Approximate values: calculated results with some random noise added.

The table lists the approximate r2SCAN+rVV10 with HSE06 band edges p-type barrier height for hexagonal Er(0001)/hexagonal BeO(0001)A (remark: this method failed a lab check: a barrier's change between two metals on one substrate; 4f levels left out) as about 5.94 eV.
Going by approximate r2SCAN with HSE06 band edges, the p-type barrier height for Ru3Hf on amorphous Al2O3 (remark: a learned potential made the glass; doubtful) should be 4.2 eV.
With exchange and correlation described by approximate r2SCAN with HSE06 band edges, the p-type barrier height for TiAl2 on Si(001) (remark: this method failed its lab check) is about 0.15 eV.
Approximate r2SCAN+rVV10 with HSE06 band edges p-type barrier height for single-layer WSSe (Se side down) contacted by Ag(111) (remark: this method failed a lab check: a barrier's change between two contacts, against spectra): about 1.5 eV.
